Estimates from a network trained on simulations (not simulated directly):

monoclinic CuSnSbO$_{5}$ (C2/c, No. 15) by ML-r2SCAN meta-GGA -> Debye temperature 417 K
tetragonal Sr$_{2}$ZrCu$_{3}$In$_{4}$ (P-4m2, No. 115) by ML-r2SCAN meta-GGA -> Debye temperature 223 K
Sr3Zr5Al13Ir9 (R-3m) by ML-r2SCAN meta-GGA -> Debye temperature 320 K
monoclinic Ba$_{3}$InB$_{9}$Te$_{3}$O$_{24}$ (P2$_{1}$, No. 4) by ML-r2SCAN meta-GGA -> Debye temperature 397 K
orthorhombic Hf$_{3}$V$_{3}$Al$_{2}$ (Pmmm, No. 47) by ML-r2SCAN meta-GGA -> Debye temperature 351 K
orthorhombic AgIrSi (Pnma, No. 62) by ML-r2SCAN meta-GGA -> Debye temperature 286 K
triclinic Mn$_{3}$OF$_{5}$ (P-1, No. 2) by ML-r2SCAN+U -> Debye temperature 426 K
orthorhombic LaNi$_{5}$Sn$_{2}$ (Immm, No. 71) by ML-r2SCAN meta-GGA -> Debye temperature 271 K
tetragonal Sc$_{2}$Cu$_{4}$AlSi$_{3}$ (P-4m2, No. 115) by ML-r2SCAN meta-GGA -> Debye temperature 487 K
Ba2PdAl3 (P63/mmc) by ML-r2SCAN meta-GGA -> Debye temperature 253 K
tetragonal K$_{2}$Cr$_{6}$Bi$_{3}$F$_{28}$ (P4/mmm, No. 123) by ML-r2SCAN meta-GGA -> Debye temperature 363 K
orthorhombic Ta$_{3}$CoRu$_{2}$ (Cmmm, No. 65) by ML-r2SCAN meta-GGA -> Debye temperature 329 K
ZnCdTeSe (I212121) by ML-r2SCAN+rVV10 -> Debye temperature 204 K
Ba3Mg4In2GaAu12 (C2/m) by ML-r2SCAN meta-GGA -> Debye temperature 166 K
monoclinic Sc$_{3}$Zn$_{2}$Pd$_{2}$ (C2/m, No. 12) by ML-r2SCAN meta-GGA -> Debye temperature 296 K
rhombohedral Ba$_{2}$TiO$_{3}$(TeO$_{3}$) (R3, No. 146) by ML-r2SCAN meta-GGA -> Debye temperature 255 K